Estimates for ideal, clean interfaces

With ML-r2SCAN+rVV10, we obtain for a P6₃/mmc Sr(0001)/R3̄m KLaTe₂(0001) stack (remark: this method failed a lab check: work of separation) an interface separation energy of 0.44 J m⁻².
With ML-r2SCAN+rVV10, we obtain for a P6̄m2 LiPd(0001)/Fm3̄m ZrO₂(110) stack (remark: this method failed a lab check: work of separation) an interface separation energy of 1.48 J m⁻².
Calculations on the Be(0001)/orthorhombic perovskite-type LaScO₃(010) interface with ML-r2SCAN+rVV10 (remark: this method failed a lab check: a work of adhesion's change between two substrates) yield a work of interfacial separation per unit area of 0.94 J m⁻².
Calculations on an I4/mmm SnF₄(001)/Amm2 BaTiO₃(100) stack with ML-r2SCAN+rVV10 yield an interface separation energy of 0.67 J m⁻².